Estimates, from a fitted model

# ML-estimated enthalpy of formation [eV atom⁻¹]; ML-estimated bulk modulus B [GPa]; ML-estimated Debye temperature θ_D [K]; ML-estimated volume per atom V₀ [Å³]; ML-estimated indentation hardness [HV]
Ag11Li3 -0.09 80 218 16.49 127
nickel tin iodide Ni2SnI8 -0.34 14.4 121 35.4 110
thallium tungsten oxide Tl2WO4 -1.6 24.9 146 19.34 172
La2SrS5Pt -2.0 73 267 23.2 308
cerium praseodymium telluride Ce0.8Pr0.2Te1.95 (P4/nmm, no. 129) -1.5 59 200 30.9 199
Pb0.36Cu0.64O (P42/mmc) -0.9 64 243 13.62 353
sodium rubidium cerium chloride NaRb2CeCl6 -2.4 20.4 194 31.6 93
GdCo3 -0.20 115 266 14.98 471